Predictions of a model fitted to DFT (not simulated directly):

[ML-r2SCAN with HSE06 band edges] Sr2GeO4 (space group P2_1/c), Ge-site vacancy, in the growth limit that most favours this defect (remark: further charges may be stable): defect formation enthalpy with the Fermi energy at midgap = 3.46 eV
[ML-r2SCAN with HSE06 band edges] KPb2IO6 (space group P2_1/c), Pb on the I site, in the growth limit that most favours this defect (remark: further charges may be stable): defect formation enthalpy with the Fermi energy at midgap = 1.68 eV